Values estimated by a neural network for real and hypothetical materials

At the ML-r²SCAN level, Na5Li3Br8 [R-3m, rhombohedral] shows a clamped-ion permittivity ε∞ computed with the r2SCAN functional of 2.90.
At the ML-HSE06 level, an iodine atom occupying a selenium lattice site in RuPSe [P21/c, monoclinic] (remark: further charges may be stable) shows a charge-state transition level (0/-) referenced to the VBM of 0.68 eV.
According to ML-r²SCAN, the α-Ga2O3 (0001)/HfC interface has an interfacial energy σ of -2.76 J m-2.
At the ML-r2SCAN+rVV10 with HSE06 band edges level, monolayer BiOI on TiSe2 (remark: this method failed a lab check) shows an electron Schottky barrier of 0.63 eV.
At the ML-r²SCAN level, amorphous Al0.71Si0.16Sr0.13O1.51 (remark: a learned potential made the glass) shows an estimated E_gap (incl. tail states) of 4.19 eV.
According to ML-r²SCAN, a (110)-oriented surface of Cs2Ba2Ca3H12 [I213, cubic] has an IP of 4.50 eV.
At the ML-r²SCAN level, the (001) surface of TiGe2 [Fddd] shows a vacuum work function of 4.09 eV.
According to ML-r²SCAN, the AlN (000-1)/RuAl interface has an interfacial energy σ of 2.61 J m-2.
According to ML-r²SCAN, a (100)-oriented surface of B1 NdP has a vacuum work function of 3.98 eV.
According to ML-HSE06, NaB3SeO7 [P1, triclinic] has an estimated energy band gap of 6.21 eV.
At the ML-r²SCAN level, Nb2TiTeO6 [R3] shows a clamped-ion permittivity ε∞ computed with the r2SCAN functional of 7.93.
At the ML-r²SCAN level, K4YScSi6Te12O12 [P1] shows a formation energy per atom of -1.90 eV atom⁻¹.